ML-DFT-HSE06 predicts that a phosphorus-on-silicon substitution (P_Si) in SiO₂ (space group #9) (remark: further charges may be stable) has a transition level above valence band (0/-1) of 6.07 eV.

ML-BEEF-vdW, on RPBE's structures gives LuNiPt(011) surface (space group #63) an adsorption energy of O by BEEF-vdW of -1.47 eV.

ML-r2SCAN+rVV10 gives glassy As₃₈Sb₁₇Se₂₄Te₂₁ (remark: a learned potential made the glass) a Young's modulus of 19.8 GPa.

ML-HSE06 on a learned potential's paths predicts that Se migration by the interstitial mechanism in MgZn3Se4 (space group P-43m) (path: the easiest) has a migration barrier of 0.37 eV.

ML-r2SCAN+rVV10 gives a Ge (111)/SnO₂ (100) stack, fit 2 (remark: this method failed a lab check) a work of separation of 1.55 J/m².

ML-BEEF-vdW, on RPBE's structures gives Zr₄Pt₂C(100) surface (space group #227) an adsorption energy of O by BEEF-vdW of -2.84 eV.

ML-r2SCAN+rVV10 gives Sc₂Sn₂O₅ (space group #15) a shear modulus of 31.0 GPa.

ML-DFT-r2SCAN gives Mg₂GeO₄ (space group #11) an electronic permittivity by r2SCAN of 2.93.

ML-DFT-r2SCAN gives RaGa₄O₇(210) surface (space group #62) a surface energy of 1.02 J/m².

ML-DFT-r2SCAN gives Ti₃Nb₆C₈ (space group #162) an estimated band gap of 0.00 eV.

ML-r2SCAN with HSE06 band edges predicts that a phosphorus-on-sulfur substitution (P_S) in Pb₂ScUS₆ (space group #14) (in the growth that favours it most) (remark: further charges may be stable) has a formation energy with Fermi level in mid gap of 1.37 eV.

ML-DFT-r2SCAN gives the Pd_Ba + Ba_Pd antisite pair in Ba₂Cu₃Pd₃Se₈ (space group #223) (charge: 0) an energy to exchange two nearby atoms of 2.87 eV.

ML-DFT-r2SCAN gives the a-ZrO₂/Zn₃Ta interface (remark: a learned potential made the glass) a unrelaxed work of separation of 1.19 J/m².

ML-r2SCAN+rVV10 predicts that Sc₂Cr₃O₁₂ (space group #42) has a formation energy of -2.37 eV per atom.

ML-DFT-r2SCAN gives V₃Rh₃Pt₂ (space group #71) a plasma frequency of 3.73 eV.

ML-r2SCAN with HSE06 band edges gives Co/GaN (000-1) (remark: this method failed a lab check) an electron barrier of 1.12 eV.

ML-DFT-r2SCAN gives La₂Hf₂O₇ (space group #148) an electronic permittivity of 4.36.

ML-DFT-r2SCAN gives Ba₂CuN₂ (space group #115) a shear modulus of 19.5 GPa.

ML-r2SCAN+rVV10 predicts that glassy H₂₄N₇O₇Si₆₂ (ρ = 1.882 g/cm³) (remark: a learned potential made the glass) has a Young's modulus of 59 GPa.

ML-r2SCAN+rVV10 predicts that ZnPtCaSnN4 (space group Pc) has a shear modulus of 42.4 GPa.

ML-DFT-r2SCAN gives Zr₁₈MnV₇S₂ (space group #194) a phonon-limited resistivity at 300 K of 240 μΩ cm.

ML-DFT-r2SCAN gives MgBe3In9B2Pd3 (space group Cm) an estimated band gap of 0.00 eV.

ML-DFT-r2SCAN gives CsPt(CN)₃ (space group #225) an electron effective mass of 0.63 electron masses.

ML-r2SCAN+rVV10 predicts that Cs₂KCaCl₉ (space group #194) has a formation energy of -1.76 eV per atom.